A fitted model's guesses for possibly hypothetical materials (not calculations).

When Ba2SrTe3 (P-3m1) is calculated with ML-r2SCAN and r2SCAN+rVV10, the static ε_r is 10.9.